{"compound": "AcSnGe", "space_group": "Imma", "method": "ML-r²SCAN", "estimated band gap [eV]": 0.00}
{"compound": "alpha-CdCrO4", "system": "at T = 300 K", "method": "ML-r²SCAN", "isotopically pure lattice thermal conductivity [W/(m K)]": 3.6}
{"compound": "Na35Ni10SnO33", "space_group": "P4mm", "method": "ML-r²SCAN+U", "hole mass [m_e]": 17.1}
{"compound": "AlP0.3125Sb0.6875/In0.25Al0.75Sb on InP(001)", "method": "ML-HSE06 + SOC", "remark": "this method failed a lab check", "electron barrier from the first layer into the second [eV]": 0.06}
{"compound": "Mo2Ga2Si", "space_group": "P6_3/mmc", "method": "ML-r²SCAN", "mean linear thermal expansion at 300 K [ppm/K]": 8.3}
{"compound": "Er5Zr7NbN13", "space_group": "R-3m", "method": "ML-r²SCAN", "formation energy [eV per atom]": -1.95}
{"compound": "1L MoSi2N4/silver(100)", "method": "ML-r²SCAN+rVV10 with HSE06 band edges", "remark": "this method failed a lab check", "electron barrier [eV]": 0.09}
{"compound": "MnCo2B", "space_group": "Amm2", "system": "(111) surface", "method": "ML-RPBE", "adsorption energy of O by RPBE [eV]": -0.63}
{"compound": "Zr21.5Nb10.1O68.4 glass", "method": "ML-r²SCAN", "remark": "a learned potential made the glass", "static dielectric constant": 23.9}
{"compound": "O-terminated diamond(111)–ScIn3 interface", "method": "ML-r²SCAN", "interface energy [J/m²]": -4.89}
{"compound": "Si15.8Y15.1La5.9O63.2 glass", "method": "an ML model of a learned potential", "density [g/cm³]": 4.32}
{"compound": "Mg2IrH7", "space_group": "R-3m", "system": "neutral V_H defect, H-rich chemical potentials", "method": "ML-r²SCAN", "formation energy [eV]": 1.45}